Estimated by a model fitted to DFT

Fd$\bar{3}$m YRh$_{2}$(111) with a P6$_{3}$/mmc Be(0001) overlayer
functional: ML-estimated r2SCAN+rVV10
work per unit area to separate the interface into two free surfaces: 3.1 J/m²

Cmce Ga(100) with a R$\bar{3}$m PtCoO$_{2}$(0001) overlayer
functional: ML-estimated r2SCAN+rVV10
work per unit area to separate the interface into two free surfaces: 5.1 J/m²

F-43m CdS(111)A on F-43m GaAs(111)A
functional: ML-estimated r2SCAN+rVV10
work per unit area to separate the interface into two free surfaces: 0.9 J/m²

Cu(111)/TiAl-ended Ti$_{3}$AlC(111)
functional: ML-estimated r2SCAN+rVV10
remark: this method has passed no lab check, and failed one on pairs that react
reversible work per unit area to separate the interface into two free surfaces: 3.7 J/m²

I-42d CuGaS2(101) on R-3m Ba3As2O8(01-12)
functional: ML-estimated r2SCAN+rVV10
work per unit area to separate the interface into two free surfaces: 0.8 J/m²

Cmc2$_{1}$ ZrGeTe$_{4}$(010) with a P6$_{3}$/mmc Re(10$\bar{1}$1) overlayer
functional: ML-estimated r2SCAN+rVV10
remark: this method failed a lab check: work of separation
work per unit area to separate the interface into two free surfaces: 2.3 J/m²

Fm$\bar{3}$m Au(110) with a Pm$\bar{3}$m TmTl(110) overlayer
functional: ML-estimated r2SCAN+rVV10
work per unit area to separate the interface into two free surfaces: 2.9 J/m²

Pca2$_{1}$ CoAsS(010) with a P2$_{1}$3 PdGa(100) overlayer
functional: ML-estimated r2SCAN+rVV10
remark: this method failed a lab check: work of separation
work per unit area to separate the interface into two free surfaces: 1.3 J/m²

R$\bar{3}$m Bi$_{3}$Se$_{4}$(0001) with a Pm$\bar{3}$m Sc$_{3}$InN(100) overlayer
functional: ML-estimated r2SCAN+rVV10
work per unit area to separate the interface into two free surfaces: 2.7 J/m²

Cmcm NbB(001) on Pnnm PtGe2(010)
functional: ML-estimated r2SCAN+rVV10
work per unit area to separate the interface into two free surfaces: 3 J/m²

I$\bar{4}$2m Cu$_{2}$ZnSiTe$_{4}$(001) with a R3c Ag$_{3}$AsS$_{3}$(11$\bar{2}$0) overlayer
functional: ML-estimated r2SCAN+rVV10
work per unit area to separate the interface into two free surfaces: 0.7 J/m²

Fd$\bar{3}$m LaMg$_{2}$(110) with a P6/mmm HfB$_{2}$(10$\bar{1}$1) overlayer
functional: ML-estimated r2SCAN+rVV10
work per unit area to separate the interface into two free surfaces: 2.8 J/m²